Learned estimates of DFT results for known or invented materials:

Calculations on Rb₂GdScTe₄ [P3̄m1, No. 164] with ML-r²SCAN+rVV10 shifted to the HSE06 gap yield a refractive index at long wavelengths of 2.56.
With ML-r²SCAN+rVV10, we obtain for the Nb₅B₆(010)/rhombohedral gallium oxide (0001) interface a shortest distance across of 2.20 Å.
With ML-r²SCAN+U, we obtain for BaCaPbTiO₆ [P4mm, No. 99] an electron mass (in the ab plane) of 0.43 m_e.
With ML-r²SCAN+U, we obtain for Ba2CaMn5RuO11 [Ibam] (at 300 K) an isochoric heat capacity of 2.68 MJ/(m³ K).